In place of calculations or measurements, all entries below give a machine-learned model's estimate of what the named method would yield. Some random noise has been added.

What does surrogate r2SCAN+rVV10 give for the relaxed adhesion energy (work per area to split the interface, minimized over which surface keeps the impurity) of Fe2P-type Pd2Si(11-21) covered first with B at an areal density of 12.2 nm^-2 and then with Sb(0001) (remark: this method has passed no lab check, and failed one on pairs that react)? 0.6 J/m2.
As for a single Cu interstitial at the boundary between Si(110) and a film of YGe (remark: an idealized interface), the segregation energy (dopant energy at the best interface site minus that inside the semiconductor) with surrogate r2SCAN comes out at about -1.95 eV.
Going by surrogate r2SCAN+rVV10, the relaxed interfacial work of separation for Ni(001)/fluorite-type SrF2(111) with an amount of Mn equivalent to 1/3 ML between film and substrate (remark: this method failed a lab check: a work of adhesion's change between two substrates) should be 1.2 J/m2.
The short answer is that the surrogate r2SCAN segregation energy (best interface site versus semiconductor bulk, negative values favour pile-up) for Y3Ge5 (AlB2 type with ordered vacancies) on Si(111) with the Zn interstitial at the interface (remark: an idealized interface) is -0.7 eV.
